crystal  space group  method  cohesive energy [eV/atom]
Ba2PdGe  #100  ML-DFT (r2SCAN)  3.66
RbSi3As3  #55  ML-DFT (r2SCAN)  3.61
Y2Ni3AuSi4  #115  ML-DFT (r2SCAN)  5.25
Er2CoB6  P4/mbm  ML-DFT (r2SCAN)  6.30
Hf5BIn4  Pm-3m  ML-DFT (r2SCAN)  5.09
Rb2KLaBr6  P21/c  ML-r2SCAN+rVV10  3.67
Mg2In2Se5  #160  ML-r2SCAN+rVV10  3.47
HfZrTi14  #65  ML-DFT (r2SCAN)  4.77
Rb2Se  #225  ML-r2SCAN+rVV10  2.69
K2UPuS4  #10  ML-r2SCAN+rVV10  4.86
TaRh2Au  #119  ML-DFT (r2SCAN)  5.98
CaZr4(AsO4)6  #148  ML-DFT (r2SCAN)  5.51